Learned estimates of DFT results for possibly hypothetical materials (not calculations).

Pd6Mg2B (space group P63mc) | ML-r²SCAN+rVV10 | ωp,min 3.99 eV
V3NdO9 (space group P21/m) | ML-GW (G0W0@r²SCAN) (remark: 4f levels left out) | estimated SOC-corrected band gap 4.62 eV
BiZr3Hf4 (space group P4/mmm) | ML-r2SCAN | ΘD 233 K
Ta2Nb2Fe2MoAu (space group Pmmm) | ML-r2SCAN | C_abs/V of a small sphere in water (400–700 nm) 10.9 μm²/μm³